Ba$_{7}$In$_{2}$P$_{2}$ (No. 65) was studied in ML-r2SCAN meta-GGA, where its theoretical density equals 4.37 g/cc.
Within ML-r2SCAN meta-GGA, GdYH2O2 (I-42d) is found to have a theoretical density of 6.19 g/cc.